# Predictions of a model fitted to DFT (not calculations)

trigonal SrVSbO6 in P-31c by ML-r²SCAN → formation energy with SOC -2.4 eV/atom
tetragonal calcium platinum gallium silicide Ca2Pt3Ga4Si in P-4m2 by ML-r²SCAN → formation energy with SOC -0.8 eV/atom
rhombohedral Cu-Pt-Rh compound Cu7Pt19Rh11 in R-3m by ML-r²SCAN → formation energy with SOC -0.1 eV/atom
Ta3TeS in P21/m by ML-r²SCAN → formation energy with SOC -0.5 eV/atom
rhombohedral cesium cerium yttrium telluride Cs4CeY3Te8 in R-3m by ML-r2SCAN+rVV10 → formation energy with SOC -1.7 eV/atom
tetragonal terbium iridium arsenide TbIr2As2 in I4/mmm by ML-r²SCAN → formation energy with SOC -0.7 eV/atom
monoclinic PtAs2S6 in C2 by ML-r2SCAN+rVV10 → formation energy with SOC -0.2 eV/atom
tetragonal La5Zr2Bi4Au2S14 in P-4m2 by ML-r2SCAN+rVV10 → formation energy with SOC -1.6 eV/atom
cubic Hf3PSe3 in Pm-3m by ML-r2SCAN+rVV10 → formation energy with SOC -1.4 eV/atom
PdPt4Au in P4/mmm by ML-r²SCAN → formation energy with SOC 0.0 eV/atom
hexagonal Cs3OF in P6_3/mmc by ML-r2SCAN+rVV10 → formation energy with SOC -1.9 eV/atom
tetragonal Ti-Ga compound Ti3Ga2 in P4/mmm by ML-r²SCAN → formation energy with SOC -0.4 eV/atom
monoclinic AgTi(BO3)2 in C2/c by ML-r²SCAN → formation energy with SOC -2.2 eV/atom
tetragonal Sr-Ca-Zn-Pd compound Sr7CaZn16Pd16 in I4/mmm by ML-r²SCAN → formation energy with SOC -0.6 eV/atom
rhombohedral Ho5Ti8Cu6Ir4Rh3 in R3m by ML-r²SCAN → formation energy with SOC -0.6 eV/atom
Ca2ZrSb4Ge3 in P-4m2 by ML-r²SCAN → formation energy with SOC -0.5 eV/atom
hexagonal Sc-Au compound ScAu2 in P6/mmm by ML-r²SCAN → formation energy with SOC -0.8 eV/atom
monoclinic Ni-Cu-Zn compound NiCuZn in Cm by ML-r²SCAN → formation energy with SOC -0.1 eV/atom
monoclinic strontium indium oxide Sr4In2O7 in P2_1/c by ML-r²SCAN → formation energy with SOC -2.5 eV/atom
tetragonal Be4As2S in P4_2/nmc by ML-r2SCAN+rVV10 → formation energy with SOC -0.4 eV/atom
monoclinic Pt-Au-Ga compound PtAu2Ga3 in C2/c by ML-r²SCAN → formation energy with SOC -0.3 eV/atom
cubic silver scandium telluride AgSc3Te5 in Pa-3 by ML-r2SCAN+rVV10 → formation energy with SOC -1.1 eV/atom
Ta2Sn4C4O15 in P2 by ML-r²SCAN → formation energy with SOC -1.8 eV/atom
Y2Pt6B in I41/amd by ML-r²SCAN → formation energy with SOC -1.0 eV/atom
Nd3Cu4Sn4 in Immm by ML-r²SCAN → formation energy with SOC -0.6 eV/atom
RhAuSb4 in P21/c by ML-r²SCAN → formation energy with SOC -0.3 eV/atom
triclinic AsTeSe2 in P1 by ML-r²SCAN → formation energy with SOC 0.0 eV/atom
triclinic RbYH2Cl8 in P-1 by ML-r2SCAN+rVV10 → formation energy with SOC -1.6 eV/atom
cubic tantalum rhodium silicide Ta6RhSi in Pm-3 by ML-r²SCAN → formation energy with SOC -0.3 eV/atom
hexagonal Al4GeC4 in P6_3mc by ML-r²SCAN → formation energy with SOC -0.1 eV/atom
rhombohedral CsRb2Er3Ta18Br54 in R3 by ML-r2SCAN+rVV10 → formation energy with SOC -1.3 eV/atom
Ag2IrO4 in C2/m by ML-r²SCAN → formation energy with SOC -0.5 eV/atom